# Predictions of a model fitted to DFT for possibly hypothetical materials (not first-principles results)

Compound	Symmetry	Case	Theory	Remark	Result
CaCN$_2$	R$\bar{3}$m	300 K	ML-r2SCAN	-	k$_L$ (no isotope scattering) 14.9 W m⁻¹ K⁻¹
Mo$_2$TiS$_4$	C2/m	-	ML-r2SCAN	-	rigidity modulus 69 GPa
amorphous Cu56Au15La24Sb5	-	-	ML-r2SCAN	a learned potential made the glass	ρ 8.93 g cm⁻³
C$_{15}$H$_{16}$AlN$_3$O	P$\bar{1}$	-	ML-r2SCAN	-	ion-clamped dielectric constant 2.97
CdMgTe$_2$	I$\bar{4}$2d	vacancy on the cadmium sublattice (V$_{\mathrm{Cd}}$), at the chemical potential limit most favorable to the defect	ML-r2SCAN+rVV10 with HSE06 band edges	further charges may be stable	E$_{form}$ (E$_F$ at midgap) 1.36 eV
Ag4O3	P21/m	-	ML-r2SCAN+rVV10	without LO-TO splitting	highest-frequency Γ mode without LO–TO splitting 533 cm⁻¹
a-Si$_2$Nb$_2$O$_9$/single-layer WSe$_2$ stack	-	-	ML-r2SCAN with hybrid band edges	a learned potential made the glass; this method failed a lab check	conduction-band edge of the insulator above that of the semiconductor -0.06 eV
K2Si4O9	P63/m	interstitial Si	ML-r2SCAN with HSE06 band edges	further charges may be stable	(+1/0) CTL above the VBM 4.70 eV
C$_{17}$H$_{20}$Br$_2$O	P2$_1$	-	ML-r2SCAN+rVV10	-	CBM effective mass 6.4 m0
Y2ZnS4	Pnma	Sr on Y's site, in the growth that favours it most	ML-r2SCAN with HSE06 band edges	further charges may be stable	E$_{form}$ (E$_F$ at midgap) 0.39 eV
Pt$_6$Ag$_3$Cu$_4$Mn$_2$Mg$_{15}$	P$\bar{3}$m1	-	ML-r2SCAN	-	rigidity modulus 39.5 GPa
MnSiN$_2$	Pna2$_1$	300 K	ML-r2SCAN	-	k$_L$ (no isotope scattering) 43 W m⁻¹ K⁻¹